ML estimates for possibly hypothetical materials:

- Ti3AlC (Cmcm): ML-DFT-r2SCAN Debye velocity 5.68 km/s
- Zr6CoPt (I4/mmm): ML-DFT-r2SCAN Debye velocity 2.78 km/s
- LiGe2N3 (Cmc2_1): ML-DFT-r2SCAN Debye velocity 4.91 km/s
- Sc2SnSb (Cmcm): ML-DFT-r2SCAN Debye velocity 2.92 km/s
- AgRh3Zn4 (P4/mmm): ML-DFT-r2SCAN Debye velocity 2.88 km/s
- Ga4InSnN2 (P-6m2): ML-DFT-r2SCAN Debye velocity 2.39 km/s
- Sc3PdIn3Sn2 (R-3m): ML-DFT-r2SCAN Debye velocity 2.37 km/s
- K3GdF6 (P2_1/c): ML-DFT-r2SCAN Debye velocity 2.22 km/s
- NiPd2Ga3 (P4/mmm): ML-DFT-r2SCAN Debye velocity 2.13 km/s
- Sc4Fe7Ge6 (Im-3m): ML-DFT-r2SCAN Debye velocity 3.72 km/s
- LaAgPd6O8 (Pm-3): ML-DFT-r2SCAN Debye velocity 2.75 km/s
- Ca11Ag2Pb2N6 (R3): ML-DFT-r2SCAN Debye velocity 2.77 km/s
- BaAu2In2 (I4/mmm): ML-DFT-r2SCAN Debye velocity 1.59 km/s
- In3CrO3 (C2/m): ML-DFT-r2SCAN Debye velocity 2.45 km/s
- Y2GaPd2 (P4/mbm): ML-DFT-r2SCAN Debye velocity 2.28 km/s
- Ti8CuSn2 (C2/m): ML-DFT-r2SCAN Debye velocity 3.21 km/s
- Mg2ZrSn (P4/mmm): ML-DFT-r2SCAN Debye velocity 3.56 km/s
- Zr2CoS2 (C2/m): ML-DFT-r2SCAN Debye velocity 3.76 km/s
- Ni8As (I4/mmm): ML-DFT-r2SCAN Debye velocity 3.39 km/s
- Mg8Pd2Au (Immm): ML-DFT-r2SCAN Debye velocity 2.62 km/s
- rock-salt CsI: ML-r2SCAN+rVV10 Debye velocity 1.25 km/s
- Pa3B2C3 (P1): ML-DFT-r2SCAN Debye velocity 3.24 km/s
- TiGeZn4 (F-43m): ML-DFT-r2SCAN Debye velocity 2.89 km/s
- Pd6AuP (P-6m2): ML-DFT-r2SCAN Debye velocity 1.81 km/s